| Formula | Symmetry | Theory | Magnetization [T] |
|---|---|---|---|
| CuInPaS₃ | Cmcm | ML-r2SCAN | 0.042 |
| Cs₂CuHgF₆ | I4/mmm | ML-r2SCAN | 0.011 |